Surrogate-model predictions

Compound  Functional  Remark  Result
NbAs2(001) (C2/m) with a Ti2N(110) (P42/mnm) overlayer  ML-predicted r²SCAN+rVV10  -  work of separation (WoS) 4.48 J/m²
Rh(001)/NbO(110) (niobium monoxide structure)  ML-predicted r²SCAN+rVV10  this method has passed no lab check, and failed one on pairs that react  interfacial cleavage energy 4.06 J/m²
BAs(100) (F-43m) with a ZrGeO4(001) (I41/a) overlayer  ML-predicted r²SCAN+rVV10  -  work of separation (WoS) 1.16 J/m²
GeO2(10-11) (P3121) with an YZn(111) (Pm-3m) overlayer  ML-predicted r²SCAN+rVV10  this method failed a lab check: work of separation  work of separation (WoS) 3.14 J/m²
Co2FeAl(100) (Fm-3m) with a Pd3Te2(010) (Cmcm) overlayer  ML-predicted r²SCAN+rVV10  -  work of separation (WoS) 3.42 J/m²
Ca2PI(10-14) (R-3m) with an YSi2(103) (I41/amd) overlayer  ML-predicted r²SCAN+rVV10  this method failed a lab check: work of separation  work of separation (WoS) 0.64 J/m²
BaF2(111) (Fm-3m) with a FeNi3(111) (Pm-3m) overlayer  ML-predicted r²SCAN+rVV10  this method failed a lab check: work of separation  work of separation (WoS) 0.62 J/m²
RuAl(110) on Ta3N5(110) (pseudobrookite structure)  ML-predicted r²SCAN+rVV10  this method failed its lab check  interfacial cleavage energy 2.32 J/m²